Estimates for ideal, clean interfaces

Ga (001) on a Ru (0001) substrate / ML-r2SCAN+rVV10 / work of separation 3.55 J/m²